Learned estimates of DFT results for real and hypothetical materials:

(010)-oriented monoclinic sodium tetrahydroxyborate surface [P2$_{1}$/c]
functional: an ML model of the study of adsorption in HSE06 (starting from r²SCAN's structures)
hybrid-DFT (HSE06) adsorption energy for *F: 1.68 eV

amorphous Nb$_{0.59}$Zr$_{0.41}$O$_{2.295}$
functional: ML-r2SCAN meta-GGA
remark: a learned potential made the glass
ε(0): 23.3

(011)-oriented triclinic Mg$_{2}$FeV$_{3}$O$_{11}$ surface [P$\bar{1}$]
functional: ML-r2SCAN meta-GGA
ionization potential: 7.54 eV

Nb$_{3}$S$_{4}$ (10$\bar{1}$0) contact on AlP (110)
functional: ML-r²SCAN+rVV10 with HSE06 band edges
remark: this method failed a lab check
n-type Schottky barrier: 0.70 eV

hexagonal LaZrGe$_{3}$ [P6$_{3}$/mmc]
functional: ML-r2SCAN meta-GGA
electron-phonon resistivity at 300 K: 42.5 uOhm cm

triclinic Ni$_{8}$SnAs$_{2}$ [P$\bar{1}$]
functional: ML-r²SCAN, quasi-harmonic to first order
direction-averaged linear expansion coefficient α$_{L}$(300 K) computed with the r2SCAN functional: 13.6 ppm/K

(101)-oriented monoclinic Ta$_{2}$NiTe$_{6}$ surface [C2/m]
functional: ML-r²SCAN+rVV10
E$_{surf}$: 0.22 J/m²

rhombohedral Bi$_{2}$MoS$_{4}$ [R$\bar{3}$m]
functional: ML-PBEsol + SOC
electron-phonon resistivity at 300 K: 98 uOhm cm

orthorhombic HgZn$_{3}$O$_{4}$ [Pmn2$_{1}$], F-for-O substitution
functional: an ML model of the study of a defect (r²SCAN, against HSE06's band edges)
remark: further charges may be stable
formation energy of the defect with the Fermi level at mid-gap, under growth conditions that favour it: -0.29 eV

hexagonal zirconium [P6$_{3}$/mmc], strontium dissolved at low concentration
functional: ML-r2SCAN meta-GGA
enthalpy of dissolution of the solute from its elemental form: 1.94 eV

Pm-3m TmAu(100) on I4/mmm Ba2ZrS4(001)
functional: ML-r²SCAN+rVV10
remark: this method failed a lab check
W$_{sep}$: 1.46 J/m²

Hf5Ta2Mo2 [Cm]
functional: ML-r2SCAN meta-GGA
α$_{V}$/3 at 300 K: 6.9 ppm/K

Pd$_{2}$Ge/c-BN (110) metal-semiconductor junction
functional: ML-r²SCAN with HSE06 band edges
remark: this method failed a lab check
n-type Schottky barrier: 2.60 eV

a-SiO$_{2}$/a-HfO$_{2}$ interface with Ta–Dy oxide interlayer (cation ratio 75:25)
functional: ML-r2SCAN meta-GGA
remark: a learned potential made the glass; this method failed a lab check; the HfO2 is largely crystalline
threshold voltage shift: -0.148 V

Ga (010)/RuB$_{2}$ (210) stack
functional: ML-r²SCAN+rVV10
remark: this method failed a lab check
W$_{sep}$: 2.52 J/m²

trigonal TlSrTeBr [P3$_{1}$21]
functional: ML-r²SCAN+rVV10
electron effective mass: 0.57 m₀

monoclinic Tl$_{2}$Ni(PO$_{4}$)$_{2}$·6H$_{2}$O [P2$_{1}$/c]
functional: ML-r²SCAN+U
modulus of rigidity (G): 11.1 GPa

monoclinic CsC$_{3}$N$_{3}$Se$_{3}$ [C2/c]
functional: ML-r²SCAN+rVV10
electron effective mass: 1.31 m₀

hexagonal Y$_{2}$Pd$_{3}$FeTi$_{4}$ [P6$_{3}$/mmc]
functional: ML-r2SCAN meta-GGA
intraband plasma frequency: 2.33 eV

orthorhombic Pd$_{3}$Ga$_{2}$Al$_{8}$ [Cmmm]
functional: ML-r2SCAN meta-GGA
intraband plasma frequency: 5.08 eV

amorphous As$_{37}$Sb$_{12}$Se$_{40}$Te$_{11}$
functional: an ML model of a learned potential
volumetric mass density: 4.72 g cm⁻³

Sr2H3F [P-3m1], (10-11) surface
functional: ML-r2SCAN meta-GGA
ionization potential: 3.89 eV

monoclinic Sr$_{6}$Pd$_{5}$O$_{15}$ [C2], Se-for-O substitution
functional: ML-r²SCAN with HSE06 band edges
remark: further charges may be stable
acceptor ionization energy (0/1-): 1.96 eV

PbCl$_{2}$ (101) deposited on CuGaSe$_{2}$ (110)
functional: ML-r²SCAN+rVV10 with HSE06 band edges
VBO (PbCl$_{2}$ − CuGaSe$_{2}$): -2.64 eV